All results below come from a machine-learned surrogate that estimates what the named method would give; none is a calculation or measurement. Some random noise has been added.

System: Bi on Zn's site next to interstitial O in ZnTe (F-43m); functional: ML-hybrid DFT (HSE06); binding energy E_b (positive means attraction) for neutral defects: 2.1 eV.
For the (Cl_O + Pd_Sn) complex in α-SnO (P4/nmm), the binding energy (positive if they attract) (between neutral defects) at the ML-hybrid DFT (HSE06) level of theory is 2.38 eV.
Method: ML-hybrid DFT (HSE06); property: Eb (neutral pair from neutral constituents, positive means attraction); structure: the Se vacancy adjacent to Zn-site Ni in ZnSe; value: 1.66 eV.
For the Ti–As complex (Ti_i–As_Ga) in Ga1 In1 O4 Zn1 (P2/m, no. 10, an ordered alloy), the binding energy (positive if they attract) (between neutral defects) at the ML-hybrid DFT (HSE06) level of theory is about 1.34 eV.
Based on ML-hybrid DFT (HSE06), the binding energy (positive if they attract) (between neutral defects) for a Bi substitutional on N next to a Na interstitial in wurtzite GaN is estimated at 0.1 eV.
ML-hybrid DFT (HSE06) predicts the E_bind (positive = bound) for neutral defects for the cobalt-tellurium pair (Co_Hf–Te_O) in HfSiO4 (I4_1/amd) to be 3.5 eV.
Entry for a pair made of substitutional tungsten on the zinc site and substitutional lithium on the zinc site (W_Zn–Li_Zn) in ZnSe (zinc(II) selenide): ML-hybrid DFT (HSE06) E_bind (isolated defects minus complex) for neutral pair from neutral constituents = about 2.9 eV.
Question: For Pd on Sr's site next to Y on Sr's site in tetragonal SrTiO3 (I4/mcm), what is the binding energy Eb (neutral pair from neutral constituents, isolated defects minus complex) in ML-hybrid DFT (HSE06)? Answer: 1.30 eV.
Our ML-hybrid DFT (HSE06) estimate of the defect-defect binding energy for MoTe₂ monolayer containing Zn occupying one Te site and one Mo atom adsorbed on the sheet as nearest neighbours (remark: all defects neutral) is about 0.9 eV.
